Rb2Zn3(HPO3)4 [R-3m] / ML-r2SCAN+U / Young's modulus 51 GPa
BaYO4B [#62] / ML-r2SCAN / hole density of states mass 4.0 m_e
Mo4Co5Li2O16Cl4 [#2] / ML-r2SCAN+U / Poisson ratio 0.307
PrHg(110) grown on Ge(110) / ML-r2SCAN+rVV10 / interface dipole -1.33 eV
PtPS [#60] / ML-r2SCAN+rVV10 shifted to the HSE06 gap / efficiency of an ideal solar cell 0.5 μm thick by direct absorption 9.0 %
VMo5Rh6 [Immm] / ML-r2SCAN / interband ε2 (3 eV) 27.0
Cu2Pd2Ge [#166] / ML-r2SCAN / reflectance (633 nm) 62.7 %
AlSeF [#186] / ML-r2SCAN+rVV10 / predicted least direct gap slope with log volume -1.31 eV